crystal & functional & remark & ΔV$_{th}$ [V] \\
\hline
amorphous SiO2/HfO2 with an oxide layer of 75% Y and 25% Sm & ML-r2SCAN meta-GGA & a learned potential made the glass; this method failed a lab check; the HfO2 is largely crystalline & -0.42 \\
amorphous SiO$_{2}$/HfO$_{2}$ gate stack with 75% Mo–25% Sc oxide dipole layer & ML-r2SCAN meta-GGA & a learned potential made the glass; this method failed a lab check; the HfO2 is largely crystalline & -0.20 \\
amorphous SiO$_{2}$/HfO$_{2}$ gate stack with 50% La–50% Tc oxide dipole layer & ML-r2SCAN meta-GGA & a learned potential made the glass; this method failed a lab check; the HfO2 is largely crystalline & -0.47 \\
amorphous SiO$_{2}$/HfO$_{2}$ gate stack with 50% Pb–50% Ti oxide dipole layer & ML-r2SCAN meta-GGA & a learned potential made the glass; this method failed a lab check; the HfO2 is largely crystalline & -0.49 \\
amorphous SiO$_{2}$/HfO$_{2}$ gate stack with 75% Nd–25% Nb oxide dipole layer & ML-r2SCAN meta-GGA & a learned potential made the glass; this method failed a lab check; the HfO2 is largely crystalline & -0.43 \\
amorphous SiO$_{2}$/HfO$_{2}$ gate stack with 75% Ac–25% Ti oxide dipole layer & ML-r2SCAN meta-GGA & a learned potential made the glass; this method failed a lab check; the HfO2 is largely crystalline & -0.49 \\
amorphous SiO2/HfO2 with an oxide layer of 50% Ag and 50% Dy & ML-r2SCAN meta-GGA & a learned potential made the glass; this method failed a lab check; the HfO2 is largely crystalline & -0.83 \\
amorphous SiO$_{2}$/HfO$_{2}$ gate stack with 50% Be–50% Ga oxide dipole layer & ML-r2SCAN meta-GGA & a learned potential made the glass; this method failed a lab check; the HfO2 is largely crystalline & 0.13 \\
amorphous SiO2/HfO2 with an oxide layer of 50% Ca and 50% Ge & ML-r2SCAN meta-GGA & a learned potential made the glass; this method failed a lab check; the HfO2 is largely crystalline & -0.47 \\
amorphous SiO$_{2}$/HfO$_{2}$ gate stack with 50% Pa–50% V oxide dipole layer & ML-r2SCAN meta-GGA & a learned potential made the glass; this method failed a lab check; the HfO2 is largely crystalline & -0.26 \\
amorphous SiO2/HfO2 with an oxide layer of 75% Ga and 25% Sn & ML-r2SCAN meta-GGA & a learned potential made the glass; this method failed a lab check; the HfO2 is largely crystalline & 0.08 \\
amorphous SiO$_{2}$/HfO$_{2}$ gate stack with 50% Ga–50% U oxide dipole layer & ML-r2SCAN meta-GGA & a learned potential made the glass; this method failed a lab check; the HfO2 is largely crystalline & -0.03 \\
amorphous SiO$_{2}$/HfO$_{2}$ gate stack with 75% Li–25% Ba oxide dipole layer & ML-r2SCAN meta-GGA & a learned potential made the glass; this method failed a lab check; the HfO2 is largely crystalline & -1.07 \\
amorphous SiO2/HfO2 with an oxide layer of 75% Ti and 25% Gd & ML-r2SCAN meta-GGA & a learned potential made the glass; this method failed a lab check; the HfO2 is largely crystalline & -0.14 \\
amorphous SiO$_{2}$/HfO$_{2}$ with a dipole layer of Tl oxide & ML-r2SCAN meta-GGA & a learned potential made the glass; this method failed a lab check; the HfO2 is largely crystalline & -1.16 \\
amorphous SiO$_{2}$/HfO$_{2}$ gate stack with 50% Ac–50% Ho oxide dipole layer & ML-r2SCAN meta-GGA & a learned potential made the glass; this method failed a lab check; the HfO2 is largely crystalline & -0.48 \\
amorphous SiO$_{2}$/HfO$_{2}$ gate stack with 75% Gd–25% Zr oxide dipole layer & ML-r2SCAN meta-GGA & a learned potential made the glass; this method failed a lab check; the HfO2 is largely crystalline & -0.35 \\
amorphous SiO2/HfO2 with an oxide layer of 75% Ra and 25% Mg & ML-r2SCAN meta-GGA & a learned potential made the glass; this method failed a lab check; the HfO2 is largely crystalline & -1.00 \\
amorphous SiO2/HfO2 with an oxide layer of 75% P and 25% La & ML-r2SCAN meta-GGA & a learned potential made the glass; this method failed a lab check; the HfO2 is largely crystalline & -0.54 \\
amorphous SiO$_{2}$/HfO$_{2}$ with a dipole layer of In oxide & ML-r2SCAN meta-GGA & a learned potential made the glass; this method failed a lab check; the HfO2 is largely crystalline & -0.17 \\
amorphous SiO$_{2}$/HfO$_{2}$ interface with 10.9×10¹⁴ cations per cm² (50% Al, 50% Tl) added as an oxide layer & ML-r2SCAN meta-GGA & a learned potential made the glass; this method failed a lab check; the HfO2 is largely crystalline & -0.73 \\
amorphous SiO$_{2}$/HfO$_{2}$ gate stack with 75% Ta–25% Ba oxide dipole layer & ML-r2SCAN meta-GGA & a learned potential made the glass; this method failed a lab check; the HfO2 is largely crystalline & -0.55 \\
amorphous SiO$_{2}$/HfO$_{2}$ gate stack with 75% Mo–25% Ba oxide dipole layer & ML-r2SCAN meta-GGA & a learned potential made the glass; this method failed a lab check; the HfO2 is largely crystalline & -0.67 \\
amorphous SiO$_{2}$/HfO$_{2}$ interface with 3.6×10¹⁴ cations per cm² (50% Ca, 50% La) added as an oxide layer & ML-r2SCAN meta-GGA & a learned potential made the glass; this method failed a lab check; the HfO2 is largely crystalline & -0.79 \\
amorphous SiO$_{2}$/HfO$_{2}$ gate stack with 50% Lu–50% P oxide dipole layer & ML-r2SCAN meta-GGA & a learned potential made the glass; this method failed a lab check; the HfO2 is largely crystalline & -0.27 \\
amorphous SiO$_{2}$/HfO$_{2}$ gate stack with 50% Na–50% Sn oxide dipole layer & ML-r2SCAN meta-GGA & a learned potential made the glass; this method failed a lab check; the HfO2 is largely crystalline & -0.84 \\
amorphous SiO$_{2}$/HfO$_{2}$ gate stack with 75% Ag–25% Pb oxide dipole layer & ML-r2SCAN meta-GGA & a learned potential made the glass; this method failed a lab check; the HfO2 is largely crystalline & -0.93 \\
amorphous SiO$_{2}$/HfO$_{2}$ gate stack with 50% Po–50% Sc oxide dipole layer & ML-r2SCAN meta-GGA & a learned potential made the glass; this method failed a lab check; the HfO2 is largely crystalline & -0.68 \\
amorphous SiO$_{2}$/HfO$_{2}$ gate stack with 50% U–50% Sr oxide dipole layer & ML-r2SCAN meta-GGA & a learned potential made the glass; this method failed a lab check; the HfO2 is largely crystalline & -0.50 \\
amorphous SiO$_{2}$/HfO$_{2}$ gate stack with 75% W–25% Ac oxide dipole layer & ML-r2SCAN meta-GGA & a learned potential made the glass; this method failed a lab check; the HfO2 is largely crystalline & -0.35 \\
amorphous SiO2/HfO2 with an oxide layer of 75% Ta and 25% Po & ML-r2SCAN meta-GGA & a learned potential made the glass; this method failed a lab check; the HfO2 is largely crystalline & -0.67 \\
amorphous SiO$_{2}$/HfO$_{2}$ gate stack with 75% Li–25% Sr oxide dipole layer & ML-r2SCAN meta-GGA & a learned potential made the glass; this method failed a lab check; the HfO2 is largely crystalline & -0.96 \\